Estimates for ideal, clean interfaces

When orthorhombic ZrSi(001) on top of orthorhombic Bi₂TeO₆(110) is calculated with estimated r2SCAN+rVV10 (remark: this method failed a lab check: work of separation), the work of separation is 2.84 J m⁻².

We ran estimated r2SCAN+rVV10 on tetragonal CuAl₂(110) on top of SnSe(100) [Pnma] (remark: this method failed a lab check: work of separation) and found that its work of separation is 1.02 J m⁻².

When fcc Cu(110) on top of cubic K₂PtCl₆(111) is calculated with estimated r2SCAN+rVV10 (remark: this method failed a lab check: work of separation), the work of separation is 1.01 J m⁻².

When tetragonal WB(001) on top of fcc Cu(111) is calculated with estimated r2SCAN+rVV10, the work of separation is 3.98 J m⁻².

When cubic SrO(100) on top of tetragonal ZnP₂(001) is calculated with estimated r2SCAN+rVV10, the work of separation is 0.76 J m⁻².

When Pnma LaInO3(100) on Fm-3m Li2S(110) is calculated with estimated r2SCAN+rVV10, the work of separation is 1.24 J m⁻².

We ran estimated r2SCAN+rVV10 on orthorhombic Ag₃Sn(001) on top of tetragonal ZnF₂(100) (remark: this method failed a lab check: work of separation) and found that its work of separation is 0.51 J m⁻².

We ran estimated r2SCAN+rVV10 on Os(0001) on NaCl(001) (rock salt structure) (remark: this method failed a lab check: a work of adhesion's change between two substrates) and found that its work of separation is 0.45 J m⁻².

We ran estimated r2SCAN+rVV10 on α2-Ti₃Al(10-10) on top of cubic C(111) (remark: this method failed a lab check: work of separation) and found that its work of separation is 6.32 J m⁻².

We ran estimated r2SCAN+rVV10 on Pm-3m LuPd(110) on Cmcm Hf3AlN(001) and found that its work of separation is 2.66 J m⁻².

We ran estimated r2SCAN+rVV10 on orthorhombic ScGe(111) on top of cubic HoTe(100) and found that its work of separation is 1.28 J m⁻².

When L12 ScRh₃(100) on top of TaN(11-20) [P-6m2] is calculated with estimated r2SCAN+rVV10, the work of separation is 4.34 J m⁻².

When L21 Co₂FeAl(111) on top of trigonal MgAl₂C₂(0001) is calculated with estimated r2SCAN+rVV10 (remark: this method failed a lab check: work of separation), the work of separation is 2.45 J m⁻².

We ran estimated r2SCAN+rVV10 on MAX-phase Ti₂AlN(0001) on top of rhombohedral Y₂C(10-14) and found that its work of separation is 2.69 J m⁻².

We ran estimated r2SCAN+rVV10 on tetragonal Ir₃Si(001) on top of cubic BaSnO₃(100) (remark: this method failed a lab check: work of separation) and found that its work of separation is 2.1 J m⁻².

We ran estimated r2SCAN+rVV10 on cubic Mg₃NF₃(100) on top of orthorhombic BaH₂(001) and found that its work of separation is 0.79 J m⁻².

When trigonal Ni₂In₃(0001) on top of orthorhombic SrCaGe(100) is calculated with estimated r2SCAN+rVV10 (remark: this method failed a lab check: work of separation), the work of separation is 1.47 J m⁻².

We ran estimated r2SCAN+rVV10 on the interface between Au(001) and MgF₂(101) (remark: this method failed a lab check: a work of adhesion's change between two substrates) and found that its work of separation is 0.47 J m⁻².

We ran estimated r2SCAN+rVV10 on orthorhombic RbO(011) on top of orthorhombic FeP₂(001) and found that its work of separation is 0.46 J m⁻².

We ran estimated r2SCAN+rVV10 on orthorhombic ScSi(010) on top of rhombohedral RbSmS₂(10-11) (remark: this method failed a lab check: work of separation) and found that its work of separation is 0.88 J m⁻².

We ran estimated r2SCAN+rVV10 on rock-salt ThSe(100) on top of cubic ZnAl₂O₄(100) (remark: this method failed a lab check: work of separation) and found that its work of separation is 2.77 J m⁻².

We ran estimated r2SCAN+rVV10 on cubic C(110) on top of cubic RbH(100) and found that its work of separation is 0.5 J m⁻².

When tetragonal FePd(101) on top of tetragonal YSi₂(101) is calculated with estimated r2SCAN+rVV10, the work of separation is 2.91 J m⁻².

We ran estimated r2SCAN+rVV10 on hexagonal HfB₂(10-11) on top of body-centered tetragonal In(101) and found that its work of separation is 1.95 J m⁻².